Estimates from a network trained on simulations for materials that may not exist:

TlGdPd₂F₈ in I422 by ML-r2SCAN shifted to the HSE06 gap => 589 nm birefringence 0.066
Ni₂YSbO₆ in R3 by ML-r2SCAN+U shifted to the HSE06 gap => 589 nm birefringence 0.0235
C2H8N4O4S in P-1 by ML-r2SCAN+rVV10 shifted to the HSE06 gap => 589 nm birefringence 0.25
Na₂CuNb₂O₇ in C2/c by ML-r2SCAN shifted to the HSE06 gap => 589 nm birefringence 0.119
LaWO₄ in C2/c by ML-r2SCAN+U => 589 nm birefringence 0.193
Co₃Mn₄O₁₄ in Cc by ML-r2SCAN+U shifted to the HSE06 gap => 589 nm birefringence 0.33
Sr₂PC in R3̄ by ML-r2SCAN+rVV10 shifted to the HSE06 gap => 589 nm birefringence 0.65
Ba₂HfTe₂S₂ in P2₁ by ML-r2SCAN+rVV10 shifted to the HSE06 gap => 589 nm birefringence 0.25